| crystal | space group | method | predicted band gap [eV] |
|---|---|---|---|
| RbMgNbO₄ | Pna2₁ | ML-DFT-HSE06 | 6.07 |
| Mg3Ag2C3N4 | Cc | ML-DFT-HSE06 | 2.61 |
| Mn₂CrSbS₆ | C2/m | ML-DFT-HSE06 | 0.05 |
| C13H8AuAs3S2 | C2 | ML-DFT-HSE06 | 2.75 |
| CsSr₃Th₂ScAs₆ | Pnma | ML-DFT-HSE06 | 1.16 |
| WCrO₆ | Pm | ML-DFT-HSE06 | 2.95 |
| distrontium silicide (Sr₂Si) | Pnma | ML-HSE06+D3 | 0.75 |
| Ag₂HfO₃ | P2₁2₁2₁ | ML-DFT-HSE06 | 2.50 |
| Ba₈Ga₄HfTiTe₂O₂₄ | R-3m | ML-DFT-HSE06 | 3.55 |
| Rb4MgCl6 | Fm-3m | ML-DFT-HSE06 | 6.04 |
| Na₂YReP₄ | Pmn2₁ | ML-DFT-HSE06 | 1.21 |
| BeHgP₄ | P2₁ | ML-DFT-HSE06 | 1.65 |
| InTiBr₆ | P4₁32 | ML-DFT-HSE06 | 2.19 |
| sodium metaborate (NaBO₂) | P6₃/m | ML-DFT-HSE06 | 6.10 |
| Bi₂₄VSb₇S₄₈ | P1 | ML-DFT-HSE06 | 1.59 |
| Y₁₅Te₂₄W₂S₄O₁₂ | P2₁2₁2 | ML-GW (G0W0@r2SCAN) | 0.86 |